Task: estimate the ML-r2SCAN+rVV10 result for amorphous (SiO2)0.651(Ga2O3)0.122(ZrO2)0.186(Ta2O5)0.041 (remark: a learned potential made the glass).
Answer: Young's modulus 71 GPa

Task: estimate the ML-r²SCAN result for the (111) surface of NbMnGa2 (space group P4/mmm).
Answer: work function 4.50 eV

Q: What does ML-r²SCAN give for a film of YNi3 on AlGaN2(000-1)?
A: The interface energy E_int is 1.09 J/m2.

Task: estimate the ML-r2SCAN+rVV10 result for a (001)-oriented AgS3SnY surface (space group C2/m) (from the bulk band edges).
Answer: ionisation energy 4.70 eV

Q: What does ML-r²SCAN give for a (11-20)-oriented C32Nb3Sc21Ta5Tc7 surface (space group R3m)?
A: The work function is 3.66 eV.

Q: What does ML-HSE06 give for the (110) surface of PtAlNbO6 (space group Pnc2) (from the bulk band edges)?
A: The ionisation energy is 8.30 eV.

Q: What does ML-r²SCAN give for BaNaHgSbAs4P7 (space group P-1)?
A: The bulk elastic modulus is 27.6 GPa.

Q: What does ML-r2SCAN+rVV10 give for CsRbSnZn (space group Ama2)?
A: The electron effective mass m* is 0.71 m₀.

Q: What does ML-r2SCAN+rVV10 with HSE06 band edges give for the Si(111)/Al4SiC4(10-10) heterojunction?
A: The hole barrier from Si into Al4SiC4 is 0.68 eV.

Q: What does ML-r²SCAN give for a (01-15)-oriented AlSi7Y9 surface (space group R-3m)?
A: The surface energy γ is 1.19 J/m2.

Task: estimate the ML-r²SCAN result for CaO6RaSrW (space group P-1).
Answer: electron effective mass m* 0.98 m₀

Task: estimate the ML-r2SCAN+rVV10 result for amorphous Ge54Sb31Se15 (at.%) (remark: a learned potential made the glass).
Answer: Young's modulus 47.4 GPa

Task: estimate the ML-r2SCAN+rVV10 result for CaK2MgSb2 (space group P-4m2).
Answer: bulk elastic modulus 24.2 GPa

Task: estimate the ML-HSE06 result for RaAg2SnS4 (space group I222).
Answer: ε_inf 5.47

Q: What does ML-r2SCAN+rVV10 give for CaPbAl4Si4O16 (space group P-3)?
A: The shear modulus is 45.6 GPa.

Task: estimate the ML-HSE06 result for a (010)-oriented O7P2Th surface (space group P212121) (from the bulk band edges).
Answer: ionisation energy 9.90 eV

Task: estimate the ML-DD-RSH-CAM result for Li on Zn's site in Cs3ZnH5 (space group I4/mcm) (remark: further charges may be stable).
Answer: (0/-1) charge transition level above the VBM 1.76 eV

Task: estimate the ML-PBEsol result for Mn18Nb12Rh12Ta2Ti8V3 (space group P4/nmm).
Answer: estimated VBM–CBM gap 0.00 eV

Task: estimate the ML-r2SCAN+rVV10 result for amorphous (ZrO2)0.387(SiO2)0.354(La2O3)0.105(TeO2)0.155 (remark: a learned potential made the glass).
Answer: energy of formation -3.10 eV per atom

Task: estimate the ML-DD-r2SCANH with spin-orbit coupling result for GeS2Se3Si2 (space group Pna21).
Answer: estimated VBM–CBM gap 3.27 eV

Q: What does ML-r2SCAN+rVV10 give for amorphous (Nb2O5)0.342(ZrO2)0.658 (remark: a learned potential made the glass)?
A: The energy of formation is -3.22 eV per atom.

Task: estimate the ML-r²SCAN result for AgLaNi2Zn2 (space group P-6m2).
Answer: bulk elastic modulus 100 GPa

Q: What does ML-r²SCAN give for one strontium and one rubidium atom with their lattice sites swapped in As2O7Rb2Sr (space group C2/c) (charge: 0)?
A: The formation energy of a pair of neighbouring anti-site defects is 0.91 eV.

Q: What does ML-r²SCAN give for Lu2O7Pd2 (space group Fd-3m)?
A: The electron effective mass m* is 1.11 m₀.